Properties predicted by machine learning for real and hypothetical materials (not simulated directly):

[ML-r2SCAN+rVV10 with HSE06 band edges] film of cubic NbN(100) on cubic PbS(100) (remark: this method failed a lab check): φBn = -0.63 eV
[ML-r2SCAN+rVV10] amorphous Hf65Ti18Al13La4 oxide (remark: a learned potential made the glass): formation energy = -3.61 eV/atom
[ML-r2SCAN with HSE06 band edges] CdS(0001)–Mo3Ga interface (remark: this method failed a lab check): φBn = -0.04 eV
[ML-r2SCAN meta-GGA] triclinic NaCuZnF6 (P1, No. 1): estimated bandgap = 1.27 eV
[ML-r2SCAN+rVV10] hexagonal InGaO3(11-20)/tetragonal AlInAs2(100) [zincblende (110)] interface, lattice match 2 (remark: this method failed a lab check): W_sep = 1.58 J/m²
[an ML model of a learned potential] glassy Ge0.41Se0.49S0.1: mass density ρm = 4.24 g/cm3
[ML-r2SCAN meta-GGA] Co impurity in Ti at T = 900 K: free energy of grain boundary segregation = -0.65 eV
[ML-r2SCAN meta-GGA] Y5Al2Ir4Ru2 (R-3m), (0001) surface: vacuum work function = 2.89 eV
[ML-r2SCAN meta-GGA] glassy Si0.33Zr0.28La0.26Al0.13O1.805 (remark: a learned potential made the glass): static k value = 14.4
[ML-r2SCAN+rVV10] monoclinic Ag2SiS3(10-1)/monoclinic Li3TaO4(001) interface (remark: this method failed a lab check): W_sep = 0.57 J/m²
[ML-r2SCAN meta-GGA] tetragonal ThHf2SiO8 (I-42m, No. 121): conduction-band effective mass = 3.4 m_e
[ML-r2SCAN+rVV10] glassy Ge0.25Si0.28Se0.23S0.24 (remark: a learned potential made the glass): formation energy = -0.25 eV/atom
[ML-r2SCAN with HSE06's shift] glassy Ta0.71Al0.18Nb0.11O2.32 (remark: a learned potential made the glass; this method failed a lab check): estimated optical band gap Eg from the Tauc plot = 4.56 eV
[ML-r2SCAN with HSE06 band edges] Zn2TeS (Cm), Ge on Te's site (remark: further charges may be stable): acceptor ionization energy (0/-) = 0.81 eV
[ML-r2SCAN+U] monoclinic BaTaF7 (P2_1, No. 4) (remark: without LO-TO splitting): highest phonon wavenumber at q = 0 (without LO–TO splitting) = 665 cm^-1
[ML-r2SCAN+rVV10] tetragonal AgFe2GaSe4 (I-42m, No. 121): conduction-band effective mass = 1.76 m_e